Predictions of a model fitted to DFT for real and hypothetical materials (not calculations).

Task: estimate the ML-HSE06+SOC result for the In0.375Ga0.625As0.1875P0.8125–CdS heterointerface on InP(001) (remark: this method failed a lab check).
Answer: valence band discontinuity ΔE_v (positive if higher in In0.375Ga0.625As0.1875P0.8125) 1.15 eV

Task: estimate the ML-HSE06+SOC result for InAs0.8125Sb0.1875/In0.5625Ga0.4375As0.625Sb0.375 on GaSb(001) (remark: this method failed a lab check).
Answer: valence band discontinuity ΔE_v (positive if higher in InAs0.8125Sb0.1875) -0.11 eV

Q: What does ML-HSE06+SOC give for the In0.25Al0.75P0.4375Sb0.5625–InP heterointerface on InP(110) (remark: this method failed a lab check)?
A: The valence band discontinuity ΔE_v (positive if higher in In0.25Al0.75P0.4375Sb0.5625) is 0.54 eV.

Q: What does ML-HSE06+SOC give for the HgZnSe (18.75% Hg)–InP heterointerface on GaAs0.875Sb0.125(110) (remark: this method failed a lab check)?
A: The valence band discontinuity ΔE_v (positive if higher in Hg0.1875Zn0.8125Se) is -0.38 eV.

Q: What does ML-HSE06+SOC give for the InSb–InAlSb (37.5% In) heterointerface on InAs(001) (remark: this method failed a lab check)?
A: The valence band discontinuity ΔE_v (positive if higher in InSb) is 0.44 eV.

Task: estimate the ML-HSE06+SOC result for the InAlP (56.25% In)–AlSb heterointerface on InAs(001) (remark: this method failed a lab check).
Answer: valence band discontinuity ΔE_v (positive if higher in In0.5625Al0.4375P) -0.58 eV

Task: estimate the ML-HSE06+SOC result for the InGaAs (56.25% In)–GaAsSb (12.5% Sb) heterointerface on In0.0625Al0.9375P(001) (remark: this method failed a lab check).
Answer: valence band discontinuity ΔE_v (positive if higher in In0.5625Ga0.4375As) -0.01 eV

Q: What does ML-HSE06+SOC give for the SiGe (78.125% Ge)–SiGe (28.125% Ge) heterointerface on GaAs(001) (remark: this method failed a lab check)?
A: The valence band discontinuity ΔE_v (positive if higher in Si0.21875Ge0.78125) is 0.28 eV.

Q: What does ML-HSE06+SOC give for the In0.625Ga0.375As0.875P0.125–GaAs heterointerface on In0.125Ga0.875As(001) (remark: this method failed a lab check)?
A: The valence band discontinuity ΔE_v (positive if higher in In0.625Ga0.375As0.875P0.125) is 0.10 eV.

Q: What does ML-HSE06+SOC give for the AlP–In0.375Al0.0625Ga0.5625As0.125P0.875 heterointerface on GaAs(001) (remark: this method failed a lab check)?
A: The valence band discontinuity ΔE_v (positive if higher in AlP) is -0.47 eV.

Task: estimate the ML-HSE06+SOC result for the AlGaN (6.25% Al)–In0.125Al0.4375Ga0.4375N heterointerface on ZnO(0001) (remark: this method failed a lab check).
Answer: valence band discontinuity ΔE_v (positive if higher in Al0.0625Ga0.9375N) 0.13 eV

Q: What does ML-HSE06+SOC give for the Al0.9375Ga0.0625As0.625P0.375–ZnCdS (62.5% Zn) heterointerface on GaAs(001) (remark: this method failed a lab check)?
A: The valence band discontinuity ΔE_v (positive if higher in Al0.9375Ga0.0625As0.625P0.375) is 0.94 eV.

Q: What does ML-HSE06+SOC give for the In0.5625Al0.125Ga0.3125P–AlAsP (50% P) heterointerface on GaAs(110) (remark: this method failed a lab check)?
A: The valence band discontinuity ΔE_v (positive if higher in In0.5625Al0.125Ga0.3125P) is 0.22 eV.

Task: estimate the ML-HSE06+SOC result for the GaPSb (93.75% Sb)–ZnTe heterointerface on GaSb(110) (remark: this method failed a lab check).
Answer: valence band discontinuity ΔE_v (positive if higher in GaP0.0625Sb0.9375) 0.76 eV

Q: What does ML-HSE06+SOC give for the InAs–HgZnTe (18.75% Hg) heterointerface on In0.125Al0.875As(001) (remark: this method failed a lab check)?
A: The valence band discontinuity ΔE_v (positive if higher in InAs) is -0.18 eV.

Q: What does ML-HSE06+SOC give for Al0.125Ga0.875P/GaAs on GaAs(001) (remark: this method failed a lab check)?
A: The valence band discontinuity ΔE_v (positive if higher in Al0.125Ga0.875P) is -0.36 eV.

Q: What does ML-HSE06+SOC give for the In0.1875Al0.375Ga0.4375As–In0.0625Al0.875Ga0.0625As heterointerface on InP(001) (remark: this method failed a lab check)?
A: The valence band discontinuity ΔE_v (positive if higher in In0.1875Al0.375Ga0.4375As) is 0.24 eV.

Q: What does ML-HSE06+SOC give for the SiSn (9.375% Sn)–SiGe (18.75% Ge) heterointerface on Si0.75Ge0.25(001) (remark: this method failed a lab check)?
A: The valence band discontinuity ΔE_v (positive if higher in Si0.90625Sn0.09375) is 0.16 eV.

Task: estimate the ML-HSE06+SOC result for Si0.09375Ge0.90625/Al0.375Ga0.625As on GaAs(001) (remark: this method failed a lab check).
Answer: valence band discontinuity ΔE_v (positive if higher in Si0.09375Ge0.90625) 0.75 eV

Q: What does ML-HSE06+SOC give for the InGaSb (12.5% In)–Al0.3125Ga0.6875As0.25Sb0.75 heterointerface on InP(001) (remark: this method failed a lab check)?
A: The valence band discontinuity ΔE_v (positive if higher in In0.125Ga0.875Sb) is 0.40 eV.

Task: estimate the ML-HSE06+SOC result for the MgSeTe (25% Te)–GaSb heterointerface on ZnTe(001) (remark: this method failed a lab check).
Answer: valence band discontinuity ΔE_v (positive if higher in MgSe0.75Te0.25) -1.94 eV

Q: What does ML-HSE06+SOC give for the In0.3125Ga0.6875As0.0625Sb0.9375–InAlSb (6.25% In) heterointerface on InAs(001) (remark: this method failed a lab check)?
A: The valence band discontinuity ΔE_v (positive if higher in In0.3125Ga0.6875As0.0625Sb0.9375) is 0.45 eV.

Q: What does ML-HSE06+SOC give for the In0.125Al0.375Ga0.5As0.1875Sb0.8125–AlGaSb (6.25% Al) heterointerface on In0.3125Ga0.6875Sb(001) (remark: this method failed a lab check)?
A: The valence band discontinuity ΔE_v (positive if higher in In0.125Al0.375Ga0.5As0.1875Sb0.8125) is -0.18 eV.

Q: What does ML-HSE06+SOC give for the InP–InGaP (12.5% In) heterointerface on In0.6875Ga0.3125P(001) (remark: this method failed a lab check)?
A: The valence band discontinuity ΔE_v (positive if higher in InP) is -0.12 eV.

Q: What does ML-HSE06+SOC give for Zn0.5Cd0.5Se/In0.0625Al0.9375Sb on In0.625Al0.375As(001) (remark: this method failed a lab check)?
A: The valence band discontinuity ΔE_v (positive if higher in Zn0.5Cd0.5Se) is -1.39 eV.

Task: estimate the ML-HSE06+SOC result for In0.9375Al0.0625As0.1875P0.8125/InP on InAs0.125P0.875(110) (remark: this method failed a lab check).
Answer: valence band discontinuity ΔE_v (positive if higher in In0.9375Al0.0625As0.1875P0.8125) 0.08 eV

Q: What does ML-HSE06+SOC give for the InGaP (62.5% In)–AlGaSb (25% Al) heterointerface on GaAs0.0625Sb0.9375(001) (remark: this method failed a lab check)?
A: The valence band discontinuity ΔE_v (positive if higher in In0.625Ga0.375P) is -0.61 eV.

Q: What does ML-HSE06+SOC give for the GaAsSb (87.5% Sb)–Al0.5Ga0.5As0.375Sb0.625 heterointerface on GaAs0.125Sb0.875(001) (remark: this method failed a lab check)?
A: The valence band discontinuity ΔE_v (positive if higher in GaAs0.125Sb0.875) is 0.31 eV.

Q: What does ML-HSE06+SOC give for the GaAsP (93.75% P)–In0.0625Al0.5625Ga0.375As heterointerface on GaAs0.1875P0.8125(001) (remark: this method failed a lab check)?
A: The valence band discontinuity ΔE_v (positive if higher in GaAs0.0625P0.9375) is -0.33 eV.

Q: What does ML-HSE06+SOC give for the In0.625Ga0.375As0.75Sb0.25–Al0.625Ga0.375As0.0625Sb0.9375 heterointerface on GaSb(001) (remark: this method failed a lab check)?
A: The valence band discontinuity ΔE_v (positive if higher in In0.625Ga0.375As0.75Sb0.25) is -0.04 eV.

Q: What does ML-HSE06+SOC give for the SiGe (56.25% Ge)–SiGe (12.5% Ge) heterointerface on Si0.28125Ge0.71875(001) (remark: this method failed a lab check)?
A: The valence band discontinuity ΔE_v (positive if higher in Si0.4375Ge0.5625) is 0.21 eV.

Q: What does ML-HSE06+SOC give for the In0.8125Al0.1875As0.125P0.875–In0.25Al0.25Ga0.5As0.4375Sb0.5625 heterointerface on InP(001) (remark: this method failed a lab check)?
A: The valence band discontinuity ΔE_v (positive if higher in In0.8125Al0.1875As0.125P0.875) is -0.89 eV.